According to ML-DFT-r2SCAN, orthorhombic AsHfNi [Pmn2_1] has a hyperbolic bandwidth of 0.000 eV.
At the ML-DFT-r2SCAN level, rhombohedral Ga2HfMgO6 [R3] shows a crystal binding energy relative to isolated atoms of 5.82 eV atom⁻¹.
At the ML-DFT-r2SCAN level, hexagonal Al7CrTi24 [P-6m2] shows a maximum plasma frequency of 1.75 eV.
According to ML-DFT-r2SCAN, Sr6RhAg [P-31c] has a bulk modulus of elasticity of 18 GPa.